Approximate values from a learned model for possibly hypothetical materials (not simulated directly)

formula; method; remark; gravimetric density [g/cm^3]
non-crystalline W₉₀Si₁₀; ML-r2SCAN+rVV10; a learned potential made the glass; 16.65
amorphous Fe40Si39Al21 oxynitride with 31% N; ML-r2SCAN+rVV10; a learned potential made the glass; 3.63
glassy (Al₂O₃)₀.₃₆₁(SiO₂)₀.₄₉₆(La₂O₃)₀.₁₄₃; ML-r2SCAN+rVV10; a learned potential made the glass; 3.60
glassy (SnO₂)₀.₆₉(SiO₂)₀.₁₇(SrO)₀.₁₄; ML-r2SCAN+rVV10; a learned potential made the glass; 5.54
glassy (Al₂O₃)₀.₅₆₉(ZrO₂)₀.₃₇₄(Ta₂O₅)₀.₀₅₇; ML-r2SCAN+rVV10; a learned potential made the glass; 4.30
glassy La₂O₃–Al₂O₃ (95 mol% La₂O₃, 5 mol% Al₂O₃); ML-r2SCAN+rVV10; a learned potential made the glass; 6.11
glassy (SiO₂)₀.₇₈₈(B₂O₃)₀.₁₁₅(Al₂O₃)₀.₀₉₇; ML-r2SCAN+rVV10; a learned potential made the glass; 2.20
amorphous Zr48Hf38La10Ti4 oxide; ML-r2SCAN+rVV10; a learned potential made the glass; 7.02
amorphous Hf59Al31Mg10 oxide; ML-r2SCAN+rVV10; a learned potential made the glass; 7.46
glassy (TiO₂)₀.₄(SiO₂)₀.₃₈₈(Ga₂O₃)₀.₁₃₉(Al₂O₃)₀.₀₇₃; ML-r2SCAN+rVV10; a learned potential made the glass; 3.35
amorphous In67Si15Sn10Hf8 oxide; ML-r2SCAN+rVV10; a learned potential made the glass; 6.44
glassy Ge₁₇As₁₄Se₆₉ (at.%); ML-r2SCAN+rVV10; a learned potential made the glass; 4.20
glassy (Al₂O₃)₀.₂₅(CaO)₀.₄₇₅(SiO₂)₀.₂₇₅; ML-r2SCAN+rVV10; a learned potential made the glass; 2.85
amorphous Si48Y37B15 oxide; ML-r2SCAN+rVV10; a learned potential made the glass; 3.49
amorphous Si71Al29 oxynitride with 50% N; ML-r2SCAN+rVV10; a learned potential made the glass; 2.88
glassy Ag₆As₂₃Se₇₁ (at.%); ML-r2SCAN+rVV10; a learned potential made the glass; 4.70
glassy (Al₂O₃)₀.₇₈(Li₂O)₀.₂₂; ML-r2SCAN+rVV10; a learned potential made the glass; 2.85
glassy Al₀.₆₃Si₀.₂₃Lu₀.₀₇Sr₀.₀₇O₀.₉₆₂N₀.₄₁₂; ML-r2SCAN+rVV10; a learned potential made the glass; 3.66
glassy In₂₃Sb₁₈Te₅₉ (at.%); ML-r2SCAN+rVV10; a learned potential made the glass; 5.79
glassy (WO₃)₀.₈₄(ZnO)₀.₁₂(HfO₂)₀.₀₄; ML-r2SCAN+rVV10; a learned potential made the glass; 5.54
non-crystalline Fe₅₂Ta₁₆Si₃₂ (at.%); ML-r2SCAN; a learned potential made the glass; 8.73
amorphous La56Pb44 oxide; ML-r2SCAN+rVV10; a learned potential made the glass; 7.07
amorphous Hf87La10Ti3 oxide; ML-r2SCAN+rVV10; a learned potential made the glass; 9.00
glassy (In₂O₃)₀.₇(Nb₂O₅)₀.₃; ML-r2SCAN+rVV10; a learned potential made the glass; 6.21